{"compound": "Ti3W2Cd", "space_group": "Cmmm, no. 65", "method": "ML-r2SCAN meta-GGA", "bulk resistivity × electron mean free path [×10⁻¹⁶ Ω m²]": 11.3}
{"compound": "SrFe31", "space_group": "Fm-3m", "method": "ML-r2SCAN meta-GGA", "bulk resistivity × electron mean free path [×10⁻¹⁶ Ω m²]": 15.6}
{"compound": "Zr2VFe5ReB6", "space_group": "P4/mbm", "method": "ML-r2SCAN meta-GGA", "bulk resistivity × electron mean free path [×10⁻¹⁶ Ω m²]": 23.0}
{"compound": "EuZr2Ta2CoRh14", "space_group": "P-3m1, no. 164", "method": "ML-r2SCAN meta-GGA", "bulk resistivity × electron mean free path [×10⁻¹⁶ Ω m²]": 14.5}